Machine-learned estimates follow: all values approximate what the named method would give, and none is a calculation or measurement. Some random noise has been added.

In the ML-estimated HSE06 description of a pair made of the Ta interstitial and the Ru interstitial in h-BN (P63/mmc, hexagonal), the binding energy E_b for neutral defects (energy released on pairing) is 1.8 eV.
[ML-estimated HSE06] The binding energy (positive if they attract) (between neutral defects) for a nearest-neighbor Co_Ga–Zn_i pair in gallium phosphide is 1.2 eV.
For the pairing energy (neutral pair from neutral constituents, energy released on pairing) of the F-vacancy pair (F_Si–V_Ge) in zinc-blende Si0.5Ge0.5 (alloy in an ordered configuration), ML-estimated HSE06 yields about 1.75 eV.
According to ML-estimated r2SCAN, the segregation energy (negative when the best interface site is more stable than a site inside the semiconductor) for the Sc/SiGe(110) interface with Sb substituting for Si (remark: an idealized interface) equals about -1.59 eV.
With exchange and correlation described by ML-estimated HSE06, the binding energy (isolated defects minus complex) for neutral pair from neutral constituents for an interstitial Zr atom complexed with an interstitial Pd atom (Zr_i–Pd_i) in ZnTe is 1.3 eV.
For a Ni substitutional complexed with a Se substitutional in diamond cubic silicon, we find the ML-estimated HSE06 association energy (positive if bound) for neutral pair from neutral constituents to be 2.5 eV.
If you need the E_b (energy cost of separating the pair) for neutral pair from neutral constituents for a defect pair of Ti-site Si and an interstitial Cl atom in anatase (TiO2), ML-estimated HSE06 gives -0.21 eV.
